# Output of a DFT surrogate for real and hypothetical materials (not calculations)

## FrLaBi2Se5 [P3221]
ML-r²SCAN results
hole mass: 1.1 m_e

## Li2CdBr4 [Cmmm]
ML-r2SCAN+rVV10 results
hole mass: 1.6 m_e

## Na2Y3(TeO3)4Cl3 [C2/c]
ML-r2SCAN+rVV10 results
hole mass: 3.0 m_e

## ordered Mg0.8Cd0.2S [I-4]
ML-r²SCAN results
hole mass: 1.7 m_e

## Cs2PbGe [I-4c2]
ML-r²SCAN results
hole mass: 1.8 m_e

## NaNdTiO4 [P4/nmm]
ML-r²SCAN results
hole mass: 4 m_e

## LaMn3Fe4O12 [Im-3]
ML-r²SCAN results
hole mass: 3.0 m_e

## BaTeF6 [C2/m]
ML-r²SCAN results
hole mass: 2.0 m_e